Crystal & Functional & Electron barrier [eV] \\
\hline
Au (111)/Mg-terminated cubic perovskite-structured KMgF$_{3}$ (001) & ML-r2SCAN+rVV10 with HSE06 band edges & 5.48 \\
CuZn (110)/wurtzite-structured ZnO (11$\bar{2}$0) & ML-r2SCAN+rVV10 with HSE06 band edges & 0.25 \\
Ce (111)/SiO$_{2}$ (0001) (quartz type) & ML-r2SCAN+rVV10 with HSE06 band edges & 1.23 \\
Sn(100) on BN(110) (zinc blende structure) & ML-r2SCAN+rVV10 with HSE06 band edges & 2.29 \\
Cr(110) on Al2SiO5(101) (andalusite structure) & ML-r2SCAN+rVV10 with HSE06 band edges & 2.60 \\
Sb (0001)/Ti-terminated orthorhombic perovskite-structured CaTiO$_{3}$ (010) & ML-r2SCAN+rVV10 with HSE06 band edges & 1.04 \\
K (110)/SiO$_{2}$ (0001) (quartz type) & ML-r2SCAN+rVV10 with HSE06 band edges & 0.63 \\
Os (0001)/orthorhombic perovskite-structured LaScO$_{3}$ (010) & ML-r2SCAN+rVV10 with HSE06 band edges & 3.13 \\
W (110)/Ti-terminated tetragonal perovskite-structured PbTiO$_{3}$ (100) & ML-r2SCAN+rVV10 with HSE06 band edges & 0.41 \\
Ir (001)/rhombohedral perovskite-structured LaAlO$_{3}$ (10$\bar{1}$4) & ML-r2SCAN+rVV10 with HSE06 band edges & 2.16 \\
Al (111)/rock salt-structured CaO (110) & ML-r2SCAN+rVV10 with HSE06 band edges & 1.26 \\
Pb (111)/TiO$_{2}$ (101) (anatase type) & ML-r2SCAN+rVV10 with HSE06 band edges & 0.17 \\
Mg(0001) on SiC(110) (zinc blende structure) & ML-r2SCAN+rVV10 with HSE06 band edges & 0.55 \\
Ni (001)/fluorite-structured CdF$_{2}$ (110) & ML-r2SCAN+rVV10 with HSE06 band edges & 0.55 \\
V (110)/wolframite-structured MgWO$_{4}$ (010) & ML-r2SCAN+rVV10 with HSE06 band edges & 0.55 \\
NiAl (110)/wolframite-structured MgWO$_{4}$ (010) & ML-r2SCAN+rVV10 with HSE06 band edges & 0.63 \\
Fe(110) on SrF2(110) (fluorite structure) & ML-r2SCAN+rVV10 with HSE06 band edges & 3.24 \\
Ta (110)/matlockite-structured LaOBr (001) & ML-r2SCAN+rVV10 with HSE06 band edges & 1.22 \\
V (110)/rock salt-structured NaF (001) & ML-r2SCAN+rVV10 with HSE06 band edges & 2.27 \\
Cu$_{3}$Au (111)/rock salt-structured KCl (001) & ML-r2SCAN+rVV10 with HSE06 band edges & 3.10 \\
Au (001)/wolframite-structured MgWO$_{4}$ (010) & ML-r2SCAN+rVV10 with HSE06 band edges & 1.54 \\
Ta (110)/Pb-terminated tetragonal perovskite-structured PbTiO$_{3}$ (100) & ML-r2SCAN+rVV10 with HSE06 band edges & 0.49 \\
Co (0001)/SiO$_{2}$ (101) (α-cristobalite type) & ML-r2SCAN+rVV10 with HSE06 band edges & 3.91 \\
Pt (001)/M′-fergusonite-structured YTaO$_{4}$ (010) & ML-r2SCAN+rVV10 with HSE06 band edges & 1.87 \\